Estimated by a model fitted to DFT

At the ML-predicted r²SCAN+rVV10 level, monoclinic zirconium tritelluride (10-1)/cubic mercury polonide (110) shows an interface separation energy of 0.71 J m-2.
At the ML-predicted r²SCAN+rVV10 level, orthorhombic zirconium pentatelluride (010)/cubic scandium monoselenide (100) shows an interface separation energy of 0.55 J m-2.
According to ML-predicted r²SCAN+rVV10, P4/mmm TiAl(110) on Pm-3m SmRh(100) has an interface separation energy of 4.05 J m-2.
According to ML-predicted r²SCAN+rVV10, rhombohedral bismuth(0001)/tetragonal Zr$_2$Ni(110) has an interface separation energy of 2.25 J m-2.
At the ML-predicted r²SCAN+rVV10 level, cubic YPd$_3$(100)/rhombohedral RbLaSe$_2$(10-14) (remark: this method failed a lab check: work of separation) shows an interface separation energy of 1.26 J m-2.
At the ML-predicted r²SCAN+rVV10 level, α-cristobalite-type silica(111) with a vanadium(110) overlayer (remark: this method failed a lab check: a work of adhesion's change between two substrates) shows a work of interfacial separation per unit area of 1.72 J m-2.
According to ML-predicted r²SCAN+rVV10, tetragonal CdZnTe$_2$(100) [zincblende (110)]/cubic silicon(110) has an interface separation energy of 1.29 J m-2.
According to ML-predicted r²SCAN+rVV10, cubic aluminum(110)/hexagonal titanium(10-10) has an interface separation energy of 3.53 J m-2.
According to ML-predicted r²SCAN+rVV10, bismuth oxychloride (001) with a Pt$_3$Sn(111) overlayer (remark: this method failed a lab check: a work of adhesion's change between two substrates) has a work of interfacial separation per unit area of 0.37 J m-2.
At the ML-predicted r²SCAN+rVV10 level, cubic strontium titanate (110)/cubic lanthanum aluminate (110) shows an interface separation energy of 3.56 J m-2.
According to ML-predicted r²SCAN+rVV10, rhombohedral yttrium oxyfluoride (0001)/orthorhombic Cu$_2$MgSiSe$_4$(010) has an interface separation energy of 0.36 J m-2.
According to ML-predicted r²SCAN+rVV10, Fm-3m NaH(100) on I41/a HfGeO4(001) has an interface separation energy of 0.83 J m-2.
According to ML-predicted r²SCAN+rVV10, Ru(0001) on Al-ended Ti2AlC(0001) (211 MAX structure) (remark: this method has passed no lab check, and failed one on pairs that react) has a work of interfacial separation per unit area of 4.56 J m-2.
According to ML-predicted r²SCAN+rVV10, P4/mmm PdHg(111) on Pnma ZrPtGe(100) has an interface separation energy of 3.63 J m-2.
According to ML-predicted r²SCAN+rVV10, Fm-3m La(100) on P6/mmm YCu5(10-10) has an interface separation energy of 2.39 J m-2.
According to ML-predicted r²SCAN+rVV10, I4/mcm CuAl2(101) on Pnma PtGe(001) has an interface separation energy of 2.43 J m-2.
According to ML-predicted r²SCAN+rVV10, cubic lithium(100)/cubic aluminum antimonide (110) (remark: this method failed a lab check: work of separation) has an interface separation energy of 1.46 J m-2.
According to ML-predicted r²SCAN+rVV10, tetragonal thorium silicate (100)/hexagonal gallium(II) sulfide (0001) has an interface separation energy of 0.37 J m-2.
At the ML-predicted r²SCAN+rVV10 level, hexagonal yttrium diboride (11-20)/tetragonal zirconium trialuminide (001) shows an interface separation energy of 2.6 J m-2.
At the ML-predicted r²SCAN+rVV10 level, cubic molybdenum(110)/tetragonal indium(101) shows an interface separation energy of 3.03 J m-2.
According to ML-predicted r²SCAN+rVV10, orthorhombic yttrium fluoride (101)/tetragonal CaGeN$_2$(110) has an interface separation energy of 0.92 J m-2.
At the ML-predicted r²SCAN+rVV10 level, cubic niobium monoxide (100)/cubic ZrRh$_3$(100) shows an interface separation energy of 4.94 J m-2.
At the ML-predicted r²SCAN+rVV10 level, orthorhombic platinum monogermanide (001)/tetragonal BST50(110) [perovskite (100)] (remark: this method failed a lab check: work of separation) shows an interface separation energy of 1.25 J m-2.
At the ML-predicted r²SCAN+rVV10 level, P-6m2 MoC(11-20) on I4/mmm Dy2O2Te(101) (remark: this method failed a lab check: work of separation) shows an interface separation energy of 1.57 J m-2.